Estimated by a model fitted to DFT

Task: estimate the ML-estimated r2SCAN+rVV10 result for a film of antifluorite Ir2P (111) on hexagonal Ni3N (0001).
Answer: work of separation 3.97 J m⁻²

Task: estimate the ML-estimated r2SCAN+rVV10 result for P63/mmc Ru(0001) on Pm-3m VTc(111).
Answer: work of separation 5.24 J m⁻²

Q: What does ML-estimated r2SCAN+rVV10 give for Pm-3m Ti3AlC(100) on Fm-3m ZrN(100)?
A: The work of separation is 2.76 J m⁻².

Task: estimate the ML-estimated r2SCAN+rVV10 result for a film of fcc Cu (100) on delafossite PtCoO2 (11-20).
Answer: work of separation 2.35 J m⁻²

Q: What does ML-estimated r2SCAN+rVV10 give for Fd-3m HfMo2(100) on I4/mmm Mn3Ga(001)?
A: The work of separation is 4.14 J m⁻².

Task: estimate the ML-estimated r2SCAN+rVV10 result for a film of tetragonal HgI2 (001) on cubic YNiBi (110).
Answer: work of separation 1.38 J m⁻²

Q: What does ML-estimated r2SCAN+rVV10 give for Pnma Cr3C2(001) on Pm-3m TbZn(110)?
A: The work of separation is 3.48 J m⁻².

Q: What does ML-estimated r2SCAN+rVV10 give for a film of β-Mn-type Mo3Al2C (100) on cubic SiC2N4 (100) (remark: this method failed a lab check: work of separation)?
A: The work of separation is 2.05 J m⁻².

Task: estimate the ML-estimated r2SCAN+rVV10 result for a film of cubic LaMg2 (100) on defect chalcopyrite ZnAl2Te4 (100) (remark: this method failed a lab check: work of separation).
Answer: work of separation 1.57 J m⁻²

Task: estimate the ML-estimated r2SCAN+rVV10 result for Fddd TiSi2(001) on C2/c SnNb2O6(001) (remark: this method failed a lab check: work of separation).
Answer: work of separation 1.74 J m⁻²

Task: estimate the ML-estimated r2SCAN+rVV10 result for a TiN (001) coating on TiAl-terminated Ti3AlC (001) (remark: this method has passed no lab check, and failed one on pairs that react).
Answer: work of separation 1.75 J m⁻²

Task: estimate the ML-estimated r2SCAN+rVV10 result for a film of tetragonal Ti3Ge (101) on tetragonal FePt (100).
Answer: work of separation 4.77 J m⁻²